{"compound": "Cd9 In4 Sr1 Y6", "space_group": "R3̄", "method": "ML-r²SCAN", "plasma frequency [eV]": 2.60}
{"compound": "B2 Co1 Nb1 Ni1", "space_group": "I4̄m2", "method": "ML-r²SCAN", "plasma frequency [eV]": 4.87}
{"compound": "HfMg4MnAl6", "space_group": "P2/m", "method": "ML-r²SCAN", "plasma frequency [eV]": 3.48}
{"compound": "Ni1 P2 Ti2", "space_group": "P6₃/mmc", "method": "ML-r²SCAN", "plasma frequency [eV]": 2.07}
{"compound": "Ba2 Cu1 Ga6 Ru1", "space_group": "R3̄m", "method": "ML-r²SCAN", "plasma frequency [eV]": 2.45}
{"compound": "Co4 Ti3 Zr2", "space_group": "P2₁/c", "method": "ML-r²SCAN", "plasma frequency [eV]": 2.02}
{"compound": "Fe2 Ir1 Ni2", "space_group": "P2₁/m", "method": "ML-r²SCAN", "plasma frequency [eV]": 3.93}
{"compound": "B1 Ba2 In1 Pd6", "space_group": "C2/m", "method": "ML-r²SCAN", "plasma frequency [eV]": 2.97}
{"compound": "Cu2 Ni3 Pt3", "space_group": "Immm", "method": "ML-r²SCAN", "plasma frequency [eV]": 5.11}
{"compound": "MgMo4O8", "space_group": "C2/m", "method": "ML-r²SCAN", "plasma frequency [eV]": 1.08}
{"compound": "Au1 In9 Ir7 La2 Li14", "space_group": "F4̄3m", "method": "ML-r²SCAN", "plasma frequency [eV]": 3.41}
{"compound": "Cr1 Ge1 Y6", "space_group": "C2/m", "method": "ML-r²SCAN", "plasma frequency [eV]": 1.54}